Estimates for ideal, clean interfaces

estimated r2SCAN+rVV10 gives TaNi3(010) (Pmmn) on TiIr3(100) (Pm-3m) a W_sep of 5.2 J/m2.
estimated r2SCAN+rVV10 gives VN(100) (Fm-3m) on AgCl(100) (Fm-3m) (remark: this method failed a lab check: work of separation) a W_sep of 0.7 J/m2.
estimated r2SCAN+rVV10 gives the Si-ended W5Si3(110)–Ag(001) interface (remark: this method has passed no lab check, and failed one on pairs that react) a W_sep of 2 J/m2.
estimated r2SCAN+rVV10 predicts that Fm-3m LuS(100) on I41/amd Sn(100) has a W_sep of 1.4 J/m2.
estimated r2SCAN+rVV10 gives NbN(100) (Fm-3m) on MoB2(10-14) (R-3m) a W_sep of 2.8 J/m2.
estimated r2SCAN+rVV10 predicts that Pm-3m KMgH3(110) on I-42d CuAlSe2(110) has a W_sep of 1.2 J/m2.
estimated r2SCAN+rVV10 gives Ni3C(01-12) (R-3c) on Li(110) (Im-3m) a W_sep of 2.6 J/m2.
estimated r2SCAN+rVV10 predicts that CuInSe2(101) (I-42d) on BiSe2(100) (C2/m) has a W_sep of 0.6 J/m2.
estimated r2SCAN+rVV10 predicts that I4/mmm WSi2(001) on Fm-3m NiO(100) (remark: this method failed a lab check: work of separation) has a W_sep of 1.4 J/m2.
estimated r2SCAN+rVV10 gives ZrN(100) (Fm-3m) on Ni3N(0001) (P6_322) a W_sep of 3.2 J/m2.
estimated r2SCAN+rVV10 predicts that HfMo2(110) (Fd-3m) on HfIr3(110) (Pm-3m) has a W_sep of 6.5 J/m2.
estimated r2SCAN+rVV10 gives LaSe(100) (Fm-3m) on GeS(100) (Pnma) (remark: this method failed a lab check: work of separation) a W_sep of 0.9 J/m2.
estimated r2SCAN+rVV10 gives TiN(100) (Fm-3m) on K2PtCl6(100) (Fm-3m) (remark: this method failed a lab check: work of separation) a W_sep of 0.7 J/m2.
estimated r2SCAN+rVV10 predicts that Pm-3m HfRu(110) on I4/mmm NbPd3(001) has a W_sep of 4.6 J/m2.
estimated r2SCAN+rVV10 predicts that P4/mmm TiAl(001) on R-3 Pd20Te7(11-20) has a W_sep of 4 J/m2.
estimated r2SCAN+rVV10 gives the N-ended ε-TaN-type TaN(11−21)–Pb(111) interface (remark: this method has passed no lab check, and failed one on pairs that react) a W_sep of 1.3 J/m2.
estimated r2SCAN+rVV10 predicts that ScAl3(111) (Pm-3m) on WN(0001) (P-6m2) has a W_sep of 5.2 J/m2.
estimated r2SCAN+rVV10 gives the Sc-ended ScB2(11−21)–Li(110) interface (remark: this method has passed no lab check, and failed one on pairs that react) a W_sep of 1.5 J/m2.
estimated r2SCAN+rVV10 gives Pmmn Cu3Ge(100) on Pm-3m K3OI(110) (remark: this method failed a lab check: work of separation) a W_sep of 0.4 J/m2.
estimated r2SCAN+rVV10 gives TaSi2(0001) (P6_422) on Pt3Si(11-1) (C2/m) a W_sep of 4.1 J/m2.
estimated r2SCAN+rVV10 predicts that BaPd(010) (Cmcm) on CsS(011) (Immm) (remark: this method failed a lab check: work of separation) has a W_sep of 0.4 J/m2.
estimated r2SCAN+rVV10 predicts that Pd3Sn(111) (Pm-3m) on Zr3GeO8(101) (I-42m) (remark: this method failed a lab check: work of separation) has a W_sep of 1.2 J/m2.
estimated r2SCAN+rVV10 gives PdHg(101) (P4/mmm) on RbN3(100) (I4/mcm) (remark: this method failed a lab check: work of separation) a W_sep of 0.4 J/m2.
estimated r2SCAN+rVV10 predicts that the MoSi2(110)–Sr(111) interface (remark: this method has passed no lab check, and failed one on pairs that react) has a W_sep of 1.6 J/m2.